A fitted model's guesses.

ML-HSE run on CaGd3Sc3Hg2O12 [P1] finished: estimated band gap = 3.72 eV
ML-r²SCAN run on Ga2SiO5 [P321], neutral Si vacancy, Si-rich finished: ΔEf = 13.56 eV
ML-r2SCAN+U run on C5H9N2O8Yb [C2221] finished: ΔEf = -1.10 eV/atom
ML-r²SCAN run on Ag4Ga3AlO8 [Pca21] finished: estimated band gap = 0.79 eV
ML-r²SCAN run on GdGaAl2 [P4/mmm, No. 123] finished: ΔEf = -0.46 eV/atom
ML-r²SCAN run on Chevrel-phase SmMo6Se8 (remark: 4f levels left out) finished: estimated band gap = 0.00 eV
ML-HSE run on Cu2CdSnTe4 [I-42m, No. 121], yttrium substituting for cadmium (remark: further charges may be stable) finished: (+/0) defect level above the top of the valence band = 0.68 eV
ML-r2SCAN+rVV10 with HSE06 band edges run on Sb(0001) deposited on ZrSiO4(101) finished: φBn = 3.82 eV
ML-r²SCAN run on Co6IrOs2Pd36Rh3 [P-421m] finished: estimated band gap = 0.00 eV
ML-r²SCAN run on ScAu2(031) surface [Imma, No. 74] finished: surface energy σ = 1.21 J m⁻²
ML-HSE06 with spin–orbit coupling run on In0.1875Ga0.8125As0.0625Sb0.9375–InP heterointerface (substrate: InP(001)) (remark: this method failed a lab check) finished: conduction band offset ΔEc (positive if lower in In0.1875Ga0.8125As0.0625Sb0.9375) = -0.38 eV
ML-r²SCAN run on Zr3Sb on amorphous SiO2 (remark: a learned potential made the glass) finished: unrelaxed work of separation = 1.21 J m⁻²